Estimates, from a fitted model

# ML-estimated dielectric constant; ML-estimated enthalpy of formation ΔH_f [eV/atom]; ML-estimated room-temperature thermal conductivity [W/(m K)]; ML-estimated band gap [eV]
W₃Ba₄Br₆O₁₀ | 9.4 -2.50 1.14 3.8
NbSnDyO₆ | 20.2 -2.93 3.01 3.9
MgTbTe₃ | 17.1 -1.25 1.00 1.1
Ca4Nb2O9 | 17.2 -3.27 3.43 4.2
Ba₀.₁₂Sr₀.₈₈TiO₃ | 454 -3.47 6.1 3.3
Zn₀.₁Co₀.₉S | 15.8 -0.54 3.63 0.66
Ba₂DyNb₀.₉Ta₀.₁Ce₀.₀₁₈O₆.₀₄ | 40.3 -3.43 2.57 3.8
CaBrI (Pnma) | 6.8 -2.10 1.22 5.9